Formula & Symmetry & Method & Plasmonic quality −ε1/ε2 at 633 nm \\
\hline
tetragonal Au4BiPd4 & I4/mmm, tetragonal & ML-r2SCAN & 0.4 \\
orthorhombic Ru5ScSi7 & Imm2, orthorhombic & ML-r2SCAN & 0.0 \\
CrCoB & P2/m & ML-r2SCAN & 0.1 \\
tetragonal GeLaRh2Sn & P4/nmm, tetragonal & ML-r2SCAN & 0.1 \\
hexagonal Ca7Ni3 & P6_3mc, hexagonal & ML-r2SCAN & 0.6 \\
monoclinic Ag3Al4In2 & C2/m, monoclinic & ML-r2SCAN & 1.2 \\
orthorhombic Ga2La3Li2 & Pbcm, orthorhombic & ML-r2SCAN & 0.2 \\
monoclinic Si2Sr3Zn4 & C2/m, monoclinic & ML-r2SCAN & 0.3 \\
monoclinic Ni8Pt2Zn & C2/m, monoclinic & ML-r2SCAN & 0.7 \\
cubic GaMgSc2 & Fm-3m, cubic & ML-r2SCAN & 0.1 \\
orthorhombic Ag4AlAu & Cmmm, orthorhombic & ML-r2SCAN & 2.8 \\
tetragonal AlPdRh2 & P4/mmm, tetragonal & ML-r2SCAN & 0.5 \\